Surrogate-model predictions

Calculations on the monoclinic Ta2Se3(10-1)/tetragonal Mo5Ge3(100) interface with surrogate r²SCAN+rVV10 yield a work of separation per unit area of 1.19 J/m^2.

With surrogate r²SCAN+rVV10, we obtain for the hexagonal PtSn(10-10)/hexagonal NbB2(10-11) interface a work of separation per unit area of 1.78 J/m^2.

With surrogate r²SCAN+rVV10, we obtain for the tetragonal MoO2(100)/tetragonal ZrO2(100) interface (remark: this method failed a lab check: work of separation) a work of separation per unit area of 1.17 J/m^2.

Calculations on the tetragonal MoSi2(101)/β-W(110) interface with surrogate r²SCAN+rVV10 yield a work of separation per unit area of 4.76 J/m^2.

With surrogate r²SCAN+rVV10, we obtain for the rhombohedral NiS(02-21)/trigonal HfTe2(0001) interface a work of separation per unit area of 0.45 J/m^2.

With surrogate r²SCAN+rVV10, we obtain for the fluorite-type NiSi2(111)/hexagonal Hf5Si3(0001) interface a work of separation per unit area of 3.33 J/m^2.

With surrogate r²SCAN+rVV10, we obtain for P6/mmm FeSn(10-10) on P6/mmm SrPd5(0001) a work of separation per unit area of 3.23 J/m^2.

With surrogate r²SCAN+rVV10, we obtain for I4/mmm Ba3In2O6(001) on P42/mnm GeO2(100) a work of separation per unit area of 0.44 J/m^2.

With surrogate r²SCAN+rVV10, we obtain for the tetragonal Ta2Si(101)/rhombohedral Pd20Te7(01-12) interface a work of separation per unit area of 3.61 J/m^2.

With surrogate r²SCAN+rVV10, we obtain for the bcc Nb(100)/tetragonal Cu2CdGeSe4(103) interface (remark: this method failed a lab check: work of separation) a work of separation per unit area of 3.53 J/m^2.

With surrogate r²SCAN+rVV10, we obtain for the cubic LaMg2(100)/monoclinic Ga2O3(100) interface (remark: this method failed a lab check: work of separation) a work of separation per unit area of 1.21 J/m^2.

With surrogate r²SCAN+rVV10, we obtain for the orthorhombic BaI2(101)/orthorhombic InGaN2(110) [wurtzite (10-10)] interface a work of separation per unit area of 0.84 J/m^2.